# Approximate values from a learned model for known or invented materials (not calculations)

Calculations on Pd(111) deposited on BN(110) (zinc blende type) with ML-r2SCAN+rVV10 (remark: this method failed a lab check) yield an angle of contact of 95 degrees.
Calculations on Ir(001) on BaO(110) (rock salt structure) with ML-r2SCAN+rVV10 (remark: this method failed a lab check) yield an angle of contact of 120 degrees.
Calculations on Pb(111) on TiO2(001) (brookite structure) with ML-r2SCAN+rVV10 (remark: this method failed a lab check) yield an angle of contact of 89 degrees.
With ML-r2SCAN+rVV10, we obtain for Cu3Au(111) deposited on calcium hexaboride-structured LaB6(111) (remark: this method failed a lab check) an angle of contact of 83 degrees.
Calculations on Ti(0001) deposited on X1 oxyorthosilicate-structured La2SiO5(100) with ML-r2SCAN+rVV10 (remark: this method failed a lab check) yield an angle of contact of 103 degrees.
Calculations on NiAl(110) deposited on Ti-ended Mn5Si3-structured Ti5Si3(0001) with ML-r2SCAN+rVV10 (remark: this method failed a lab check) yield an angle of contact of 58 degrees.
With ML-r2SCAN+rVV10, we obtain for Pt(111) deposited on wurtzite-structured BeO(10−10) (remark: this method failed a lab check) an angle of contact of 128 degrees.
Calculations on Li(110) deposited on rutile-structured SnO2(101) with ML-r2SCAN+rVV10 (remark: this method failed a lab check) yield an angle of contact of 0 degrees.
Calculations on Au(001) deposited on Si-ended X1 oxyorthosilicate-structured La2SiO5(010) with ML-r2SCAN+rVV10 (remark: this method failed a lab check) yield an angle of contact of 119 degrees.
Calculations on Ce(001) deposited on delafossite-structured PtCoO2(01−12) with ML-r2SCAN+rVV10 (remark: this method failed a lab check) yield an angle of contact of 0 degrees.
With ML-r2SCAN+rVV10, we obtain for K(110) deposited on O-ended delafossite-structured PtCoO2(0001) (remark: this method failed a lab check) an angle of contact of 0 degrees.
Calculations on Al(111) on Li2SiO3(100) (lithium metasilicate structure) with ML-r2SCAN+rVV10 (remark: this method failed a lab check) yield an angle of contact of 126 degrees.
With ML-r2SCAN+rVV10, we obtain for Pt(111) deposited on BaO-ended cubic perovskite-structured BaZrO3(001) (remark: this method failed a lab check) an angle of contact of 121 degrees.
With ML-r2SCAN+rVV10, we obtain for Ag(111) deposited on Ga2O3(010) (β-gallia type) (remark: this method failed a lab check) an angle of contact of 90 degrees.
Calculations on Ni(111) deposited on cubic perovskite-structured SrVO3(110) with ML-r2SCAN+rVV10 (remark: this method failed a lab check) yield an angle of contact of 115 degrees.
Calculations on Ag(111) deposited on Ti-ended aluminium diboride-structured TiB2(0001) with ML-r2SCAN+rVV10 (remark: this method failed a lab check) yield an angle of contact of 0 degrees.